Estimates, from a fitted model

Columns: ML-estimated melting point T_m [K]; ML-estimated heat of formation [eV per atom]
EuYCl$_{6}$ is 929, -2.54
Ni$_{7}$Ge is 1507, -0.15
Er$_{26}$Ru$_{8}$Sb$_{9}$ is 1583, -0.80
AlTlO$_{3}$ is 1569, -2.08
Sn$_{2}$As$_{2}$S$_{6}$ is 780, -0.36
Mn0.02Sn0.98O2 is 2119, -1.99
Cu2TeI6 (Fm-3m) is 651, -0.23
SbF5 is 374, -2.26